Learned estimates of DFT results for possibly hypothetical materials:

ML-r2SCAN+rVV10 run on NiAl(110) on top of SrVO3(110) (remark: this method failed a lab check) finished: work of separation (WoS) = 1.2 J/m^2
ML-r2SCAN+rVV10 run on TiAl(101) on top of Hf-ended HfB2(0001) (remark: this method failed a lab check) finished: work of separation (WoS) = 4.1 J/m^2
ML-r2SCAN+rVV10 run on CuZn(110) on top of MoSi-ended Mo5Si3(110) (remark: this method failed a lab check) finished: work of separation (WoS) = 3.4 J/m^2
ML-r2SCAN+rVV10 run on Hf(0001) on top of VB(111) (remark: this method failed a lab check) finished: work of separation (WoS) = 4.7 J/m^2
ML-r2SCAN+rVV10 run on Ca(111) on top of Mg-ended KMgF3(001) (remark: this method failed a lab check) finished: work of separation (WoS) = 0.6 J/m^2
ML-r2SCAN+rVV10 run on K(110) on MgWO4(010) (wolframite structure) (remark: this method failed a lab check) finished: work of separation (WoS) = 0.5 J/m^2
ML-r2SCAN+rVV10 run on In(101) on top of Pd-ended PdCoO2(0001) (remark: this method failed a lab check) finished: work of separation (WoS) = 3.7 J/m^2
ML-r2SCAN+rVV10 run on CuZn(110) on top of CeO2(111) (remark: this method failed a lab check) finished: work of separation (WoS) = 1.1 J/m^2